Output of a DFT surrogate for materials that may not exist (not first-principles results).

ML-r2SCAN meta-GGA predicts that Sr2SmTaN4 (strontium samarium tantalum nitride) (space group Pmn21) has an electronic polarisability of 21.0 Å³ per formula unit.
ML-r2SCAN+U and HSE06 gives BaCrP2S7 (space group P-1) an electronic polarisability of 35.0 Å³ per formula unit.
ML-r2SCAN meta-GGA gives LaNa2O4 (lanthanum sodium oxide) (space group I41/a) an electronic polarisability of 11.9 Å³ per formula unit.
ML-r2SCAN meta-GGA gives Cu2GeSeS2 (space group Cc) an electronic polarisability of 21.8 Å³ per formula unit.
ML-HSE06 hybrid DFT gives Ag5AsS4F2 (space group Amm2) an electronic polarisability of 34.1 Å³ per formula unit.
ML-r2SCAN and r2SCAN+rVV10 predicts that PbSe3 (lead selenide) (space group P21/m) has an electronic polarisability of 23.2 Å³ per formula unit.
ML-HSE06 hybrid DFT predicts that Mg2MnB7BrO13 (space group P1) has an electronic polarisability of 22.3 Å³ per formula unit.
ML-r2SCAN and r2SCAN+rVV10 gives layered double perovskite Cs4CdSb2Cl12 an electronic polarisability of 64.1 Å³ per formula unit.
ML-r2SCAN and r2SCAN+rVV10 predicts that ScSeF (space group Pnma) has an electronic polarisability of 8.5 Å³ per formula unit.
ML-r2SCAN and HSE06 predicts that BiTiRuO6 (bismuth titanium ruthenium oxide) (space group P312) has an electronic polarisability of 19.0 Å³ per formula unit.
ML-HSE06 hybrid DFT gives H2SrSiO4 (space group P3121) an electronic polarisability of 7.3 Å³ per formula unit.
ML-HSE06 hybrid DFT gives Ba7Al9C2O22 (space group P-1) an electronic polarisability of 58.1 Å³ per formula unit.
ML-r2SCAN meta-GGA gives CaAsP (space group C2) an electronic polarisability of 12.9 Å³ per formula unit.
ML-r2SCAN meta-GGA predicts that Mg8Be4Te9S3 (space group Pm-3m) has an electronic polarisability of 69 Å³ per formula unit.
ML-r2SCAN and HSE06 gives FeCoPt2F12 (iron cobalt platinum fluoride) (space group P-1) an electronic polarisability of 20.6 Å³ per formula unit.
ML-r2SCAN and r2SCAN+rVV10 gives AuAsS4 (space group P-1) an electronic polarisability of 22.6 Å³ per formula unit.